# Output of a DFT surrogate for real and hypothetical materials

When ScCo₃O₆ in #12 is calculated with ML-r²SCAN+U, the ε(0) is 11.7.
We ran ML-r2SCAN on Zn₃GaGdO₆ in #160 and found that its ε(0) is 11.7.
When Tl₂InTaS₅ in #7 is calculated with ML-r²SCAN and HSE06, the ε(0) is 35.1.
We ran ML-r2SCAN on C9H13Cl2N3O in P-1 and found that its ε(0) is 4.44.
When MgSb₂S₄ in #12 is calculated with ML-r²SCAN and r²SCAN+rVV10, the ε(0) is 18.1.
We ran ML-r²SCAN and r²SCAN+rVV10 on tetraphosphorus nonaoxide (P₄O₉) in #167 and found that its ε(0) is 5.02.
We ran ML-r²SCAN and r²SCAN+rVV10 on GaSrAsSe in #156 and found that its ε(0) is 13.4.
When Sr2CuF7 in C2/c is calculated with ML-r2SCAN, the ε(0) is 8.1.
When Rb₄CaBr₆ in #167 is calculated with ML-r²SCAN and r²SCAN+rVV10, the ε(0) is 5.59.
When KNb(PO₄)₂ in #15 is calculated with ML-r2SCAN, the ε(0) is 9.1.
We ran ML-r²SCANh on PaFeSb in #216 and found that its ε(0) is 37.9.
When MgZn3O4 in P-43m is calculated with ML-r2SCAN, the ε(0) is 7.8.